Provenance: each value below was estimated by a machine-learned model emulating the named method, and none was calculated or measured. Some random noise has been added.

The relaxed separation work that surrogate r2SCAN meta-GGA assigns to an interface holding an amount of Cl equivalent to 1.50 ML between K(110) and Ti-terminated Ti2AlN(0001) (remark: not checked against measurements) is 0.30 J m⁻².
For an interstitial Ru atom at the Tl/Ge(110) interface (remark: an idealized interface), the segregation energy (dopant energy at the best interface site minus that inside the semiconductor) expected from surrogate r2SCAN meta-GGA is about -1.5 eV.
The surrogate r2SCAN+rVV10 number for the work of adhesion (energy per area to part the interface into relaxed surfaces, leaving the impurity where the energy is lower) of an interface holding an amount of F equivalent to 0.20 ML between V(110) and PbF2(111) (remark: this method failed a lab check: a work of adhesion's change between two substrates) is 1.7 J m⁻².
Next is the complex formed by beryllium incorporated on the aluminum sublattice and titanium incorporated on the aluminum sublattice in rhombohedral lanthanum aluminum oxide, where surrogate HSE06 hybrid DFT puts the binding energy (positive if they attract) (between neutral defects) at 4.2 eV.
As for an interstitial Cl atom at the Si(001) face beneath a layer of Sc0.9Hf0.1O1.55 (remark: an idealized interface; a learned potential made the glass), the best-site segregation energy with surrogate r2SCAN meta-GGA comes out at -6.34 eV.
Within the surrogate r2SCAN+rVV10 approximation, the relaxed separation work (lower of the values for leaving the impurity on the film or on the substrate) for Pd(001) in contact with corundum-structured Al2O3(11-20) across an interface containing B at 1 monolayer coverage (remark: this method failed a lab check: a work of adhesion's change between two substrates) takes the value 1.0 J m⁻².
Our surrogate HSE06 hybrid DFT estimate of the binding energy (positive if they attract) (between neutral defects) for Sr on a lattice site next to an interstitial Ru atom (Sr_Ge–Ru_i) in Ge (germanium) is 2.06 eV.
The surrogate HSE06 hybrid DFT pair binding energy for neutral pair from neutral constituents (> 0 is attractive) for a Ta interstitial adjacent to a Na-on-Si substitution in zincblende Si0.5Ge0.5 (ordered alloy structure) is about 2.8 eV.
Property: trapping energy (energy released when the neutral cluster binds one more neutral interstitial); system: the complex formed when one Ag atom in an interstitial position joins a single Zn3V defect in diamond-cubic Ge (Fd-3m); surrogate HSE06 hybrid DFT value: about 3.3 eV.
The surrogate r2SCAN meta-GGA number for the interfacial work of separation of rutile-structured TiO2(110) covered first with Ti at an areal density of 4.4 nm^-2 and then with Ag(111) (remark: not checked against measurements) is 1.0 J m⁻².
Surrogate HSE06 hybrid DFT pair binding energy (positive if bound) for neutral defects for the B$_\text{Zr}$–v$_\text{Zr}$ pair in ordered Hf$_{0.5}$Zr$_{0.5}$O$_{2}$ (Pc, #7, chemically ordered alloy): 0.6 eV.
The surrogate HSE06 hybrid DFT value of the E_b (neutral defects, isolated defects minus complex) for the La_{Si}–Mo_{i} pair in Si is 2.3 eV.
In the case of a vanadium-on-In substitution neighboring a Sc interstitial in CuAu-I ordered GaInAs$_{2}$ (P$\bar{4}$m2, No. 115, an ordered alloy), the association energy for neutral pair from neutral constituents (positive = bound) from surrogate HSE06 hybrid DFT is 0.59 eV.
If surrogate HSE06 hybrid DFT is used for the C_i defect attached to a vacancy with two In on neighbouring lattice sites in diamond-cubic germanium, the resulting attachment energy (one extra neutral interstitial joining a neutral cluster, positive if bound) is about 3.9 eV.
The surrogate r2SCAN meta-GGA data give the dopant segregation energy for N at an interstitial site at the junction of TiAl and Si(001) (remark: an idealized interface) as about -2.2 eV.
Based on surrogate HSE06 hybrid DFT, the binding energy (positive if they attract) (between neutral defects) for the cadmium–vacancy pair in α-Ge is estimated at 1.60 eV.
